Estimates, from a fitted model

Columns: ML-estimated bandgap [eV]; ML-estimated enthalpy of formation from the elements [eV/atom]; ML-estimated volume per atom [Å³/atom]; ML-estimated incompressibility [gigapascals]
LiHoGeS4 (space group Ama2) 2.96 -1.40 21.5 47.3
BaCu2Ge0.35Se4Sn0.65 1.60 -0.84 25.8 44.9
Cd2TeS 1.66 -0.62 28.8 52
triclinic La2.25Pr0.75CI5 (space group P-1, triclinic) 0.75 -1.51 36.6 24.6
Li0.15Cs0.85GdZnTe3 (space group Cmcm) 2.03 -1.24 35.0 21.0
Mg0.98Zn0.02Er2Se4 2.50 -1.90 27.0 62
Rb0.1K0.9AlSe2 3.39 -1.36 28.6 20.9
AgAl0.25In0.75GeSe4 1.81 -0.47 25.7 35.9
Y4Ti(SO)4 0.98 -3.03 17.43 96
HoCr0.39Fe0.61O3 1.89 -2.98 11.22 184
K3MoS3 1.65 -1.19 28.4 20.4
TeCl2 2.32 -0.51 29.7 14.9
Ce2ZrBr6 1.85 -2.00 30.6 24.7
hexagonal CuRh3S7Sn (space group P63, hexagonal) 0.76 -0.56 17.59 104
Ba4AlAgSe6 2.65 -1.80 29.8 42.6
NaLa2Cd2SbS7 2.35 -1.39 24.0 47.1
orthorhombic K0.02Na1.98ZnSn2S6 (space group Fdd2, orthorhombic) 2.90 -0.85 25.4 23.6
SrMnAs2O7 3.45 -2.09 13.54 69
ZnFe2Bi4S9 0.83 -0.47 22.9 45.8
LiTa3(OsO3)4 1.14 -1.92 11.11 210
TaZn5N5 2.08 -0.45 11.83 155
BiPSe4 1.27 -0.21 27.0 28.6
Lu3HO4 4.83 -3.37 12.48 141
BaNaErSiS5 3.53 -1.82 23.7 42.2